ML estimates:

Crystal; Symmetry; System; Theory; Result
Al6In4S15; Pm-3m; -; ML-r2SCAN shifted to the HSE06 gap; double refraction for 589 nm light 0.009
SrCeO2I; Cmcm; -; ML-r2SCAN+U; K 43 GPa
CrNiFe6; P4/mmm; -; ML-r²SCAN; K 167 GPa
Cu2SrV2O8; R3m; -; ML-HSE06; Δn 0.04
LiSO3F; C2/m; -; ML-r²SCAN; elastic stiffness C13 10 GPa
ZrGeTe4 (010) (Cmc21) deposited on Sr2In2O5 (100) (Ima2); -; -; ML-r2SCAN+rVV10; d_min (film–substrate) 2.0 angstrom
Ca2Ti4W3N3; P4/mmm; -; ML-r²SCAN; density of states at the Fermi energy 0.44 per eV per atom
Ca4Pt3Au; Pmm2; -; ML-r²SCAN; speed of sound (transverse waves) 1.9 km/s
Gd5Lu2ScO12; I212121; -; ML-HSE06; sub-bandgap reflectance 0.10
C9H11Cu2N15; P-1; -; ML-r2SCAN+rVV10 shifted to the HSE06 gap; estimated absorption onset relative to the band gap 0.04 eV
BaSr(SO3)2; C2/c; calculated at 300 K; ML-r²SCAN; lattice contribution to the thermal diffusivity 0.7 mm²/s
Ca4Zn8H17N2O3; P-1; -; ML-r2SCAN+rVV10 shifted to the HSE06 gap; index of refraction n for 589 nm light 2.0
Zn2ZrF8; I222; -; ML-r2SCAN and HSE06; largest squared electromechanical coupling coefficient for thickness vibration 0.1 %
BeMnAs2; I-42d; -; ML-r²SCAN; longitudinal sound velocity 4.9 km/s
ScCr2Mo3P4O21; R3; calculated at 300 K; ML-r2SCAN+U; median lifetime of the phonons responsible for heat conduction 10 ps
MgCdS2; R3m; -; ML-r²SCAN; vibrational free energy at 600 K -135 meV atom⁻¹